ML estimates for possibly hypothetical materials:

Q: What does ML-hybrid DFT (HSE06) give for the (100) LiSr2InGe2 surface (space group #62) (from the bulk band edges)?
A: The ionization potential is 2.16 eV.

Task: estimate the ML-r²SCAN with HSE06's shift result for glassy Hf0.61Lu0.32Na0.07O1.73 (remark: a learned potential made the glass; this method failed a lab check).
Answer: predicted Tauc band gap 5.47 eV

Task: estimate the ML-DFT (r2SCAN) result for the (11-23) Cu2TiSn surface (space group #194).
Answer: surface energy 1.46 J/m²

Task: estimate the ML-DFT (r2SCAN) result for RhSi on 6H-SiC(0001).
Answer: interfacial energy σ 1.74 J/m²